Surrogate-model predictions for known or invented materials (not first-principles results):

ML-r²SCAN run on Hf₃TiB₂ [P4/m, #83], (100)-oriented surface finished: surface energy γ = 2.34 J m⁻²
ML-r²SCAN run on Eu2PdH4 [Pnma], (011) surface finished: surface energy γ = 0.67 J m⁻²
ML-r²SCAN run on Hf3CGa2 [Fmm2], (010) surface finished: surface energy γ = 2.00 J m⁻²
ML-r²SCAN+D4 run on BiAsSe2S [P1], (001) surface finished: surface energy γ = 0.17 J m⁻²